Properties predicted by machine learning for materials that may not exist

YCuSnSi2 [P3m1]
functional: ML-r²SCAN
lattice vibrational free energy at 50 K: 35 meV/atom

Hf$_3$Nb$_2$Al$_3$ [P6$_3$/mcm]
functional: ML-r²SCAN
lattice vibrational free energy at 50 K: 36 meV/atom

CdGeAs2 [I-42d]
functional: ML-r²SCAN
lattice vibrational free energy at 50 K: 28 meV/atom

Cs$_2$Pt(NO$_3$)$_5$ [P3$_2$21]
functional: ML-r²SCAN
lattice vibrational free energy at 50 K: 96 meV/atom

Cd$_2$Fe$_3$CrO$_8$ [Cc]
functional: ML-r2SCAN+U
lattice vibrational free energy at 50 K: 63 meV/atom

Na$_4$Al$_3$Ge$_3$O$_{12}$F [P$\bar{4}$3n]
functional: ML-r²SCAN
lattice vibrational free energy at 50 K: 74 meV/atom

CsH$_3$P$_2$O$_7$·H$_2$O [P$\bar{1}$]
functional: ML-r²SCAN
lattice vibrational free energy at 50 K: 151 meV/atom

TlCoHfS$_3$ [P2$_1$/m]
functional: ML-r²SCAN
lattice vibrational free energy at 50 K: 32 meV/atom

MgPdF6 [P-31c]
functional: ML-r²SCAN
lattice vibrational free energy at 50 K: 61 meV/atom

Fe2CrO6 [Pbcn]
functional: ML-r2SCAN+U
lattice vibrational free energy at 50 K: 72 meV/atom

Ta6Co2S4O [Amm2]
functional: ML-r²SCAN
lattice vibrational free energy at 50 K: 42 meV/atom

C$_6$H$_7$BrO$_4$ [P2$_1$]
functional: ML-r²SCAN
lattice vibrational free energy at 50 K: 195 meV/atom

Ti2Ba2GaSb [I-42d]
functional: ML-r²SCAN
lattice vibrational free energy at 50 K: 22 meV/atom

Y3In6Au5 [C2/m]
functional: ML-r²SCAN
lattice vibrational free energy at 50 K: 17 meV/atom

Sr$_3$MnN$_3$ [P6$_3$/m]
functional: ML-r²SCAN
lattice vibrational free energy at 50 K: 48 meV/atom

CoBi$_2$PRuO$_{10}$ [P2$_1$/m]
functional: ML-r2SCAN+U
lattice vibrational free energy at 50 K: 70 meV/atom

Sr$_6$GaN$_5$ [P6$_3$/mcm]
functional: ML-r²SCAN
lattice vibrational free energy at 50 K: 43 meV/atom

triclinic neodymium borate
functional: ML-r²SCAN
lattice vibrational free energy at 50 K: 92 meV/atom

K$_2$Ca$_2$NpSe$_6$ [C2/m]
functional: ML-r2SCAN+rVV10
lattice vibrational free energy at 50 K: 23 meV/atom

Zn$_5$Cr$_3$O$_{12}$Cl [C222$_1$]
functional: ML-r2SCAN+U
lattice vibrational free energy at 50 K: 65 meV/atom

ScZr2N3I2 [R3m]
functional: ML-r²SCAN
lattice vibrational free energy at 50 K: 54 meV/atom

LaLuTeO$_6$ [P2$_1$2$_1$2$_1$]
functional: ML-r²SCAN
lattice vibrational free energy at 50 K: 65 meV/atom

VO(NO3)2 [I4/mcm]
functional: ML-r2SCAN+U
lattice vibrational free energy at 50 K: 103 meV/atom

Ca$_3$Tm$_3$Tl$_3$Ni$_3$P$_{11}$ [P2]
functional: ML-r²SCAN
lattice vibrational free energy at 50 K: 35 meV/atom